Learned estimates of DFT results for materials that may not exist

Sr$_{2}$MgTlPd$_{4}$Rh$_{4}$ (space group R-3m, no. 166) by ML-r²SCAN => interband ε2 (2 eV) 19.3
BaCu$_{2}$TeMo$_{2}$ (space group Pm, no. 6) by ML-r²SCAN => highest plasma frequency 2.93 eV
SrGa$_{2}$Ti$_{2}$O$_{8}$ (space group P2$_{1}$/c, no. 14), point defect O$_\text{i}$ by ML-r²SCAN with HSE06 band edges (remark: further charges may be stable) => transition level below conduction band (0/-1) 2.62 eV
AlGaSb$_{2}$(110) covered by MoIr by ML-r²SCAN with HSE06 band edges (remark: this method failed a lab check) => hole barrier 0.46 eV
Y2HfMg3Ti2Fe (space group P-1) by ML-r²SCAN => elastic constant (C11) 94 GPa
CaLaGa$_{6}$Sn$_{2}$Rh$_{2}$ (space group P4/m, no. 83) by ML-r²SCAN => magnetic moment 0.000 μB per atom
Li$_{4}$Nb$_{8}$B$_{3}$As$_{4}$C$_{11}$ (space group P-4, no. 81) by ML-r²SCAN => width of hyperbolic range 0.008 eV
Ba$_{3}$Pd$_{2}$Cu (space group Pnma, no. 62) by ML-r²SCAN => density 6.03 g/cm³
La$_{3}$IrZr$_{2}$Ga$_{3}$ (space group P-62m, no. 189) by ML-r²SCAN => interband ε2 (2 eV) 21.6
Sc$_{3}$Pd$_{4}$Al$_{2}$ (space group C2/m, no. 12) by ML-r²SCAN => elastic constant (C44) 40.5 GPa
Sc3Ni2 (space group P4/mbm) by ML-r²SCAN => mean interband ε2 from 800 to 2500 nm 43.0
Y4RuMg2 (space group C2/c) by ML-r²SCAN => resistivity times mean free path 29.1 ×10⁻¹⁶ Ω m²